Machine-learning estimates, not calculations

| crystal | symmetry | case | method | result |
|---|---|---|---|---|
| ZnS | - | La_Zn–V_Zn pair [-1], zinc-blende | ML-r2SCAN | migration barrier 1.8 eV |
| AlAs | F-43m | Ga_Al bound to a nearest-neighbour Al vacancy with charge -3, zinc-blende | surrogate r2SCAN | rate-limiting migration barrier 1.95 eV |
| HfO2 | P21/c | migration of interstitial selenium, monoclinic, charge +4 | ML-r2SCAN | energy barrier for diffusion (excluding formation) 2.82 eV |
| Si2N2O | - | +1 state of interstitially diffusing B, orthorhombic | ML-estimated r2SCAN | kinetic barrier to long-range diffusion 0.96 eV |
| zircon, ZrSiO4 | - | mobile interstitial As [+5] | estimated r2SCAN | migration energy 1.49 eV |
| MoS2 | - | Ni interstitial, q = +1, bulk 2H | ML-predicted r2SCAN | diffusion barrier 0.67 eV |
| α-Al2O3 | - | W_Al–V_Al pair, q = -2 | surrogate r2SCAN | kinetic barrier to long-range diffusion 2.91 eV |
| SiC | F-43m | mobile interstitial W [+2], 3C | ML-predicted HSE06 | migration barrier 2.19 eV |
| rutile TiO2 | - | Ru interstitial in charge state 0 | ML-estimated r2SCAN | activation energy for migration 1.29 eV |
| TiN | Fm-3m | S hopping via vacancies, rock-salt, on Ti's site, paired with a vacancy of Ti | ML-estimated r2SCAN | kinetic barrier to long-range diffusion 3.57 eV |
| germanium | - | Hf interstitial with charge +4 | estimated HSE06 | migration energy 1.69 eV |
| GeO2 | P3121 | Mn migration by the interstitial mechanism, α-quartz, charge +3 | ML-HSE06 | kinetic barrier to long-range diffusion 0.4 eV |
| ZnSe | F-43m | hafnium migration by the vacancy mechanism, zinc-blende, on Zn's site, paired with a vacancy of Zn, charge 0 | ML-r2SCAN | migration energy 1.58 eV |
| BAs | F-43m | vacancy-mediated Mn diffusion, zinc-blende, on B's site, paired with a vacancy of B, charge -1 | ML-estimated HSE06 | migration energy 3.62 eV |
| fluorite CaF2 | - | Nb atom at an interstitial site carrying total charge +5 | ML-predicted r2SCAN | migration enthalpy 2.75 eV |
| GaSb | - | Si on the Ga site paired with a Ga vacancy in charge state 0, zinc-blende | ML-predicted HSE06 | migration barrier 1.72 eV |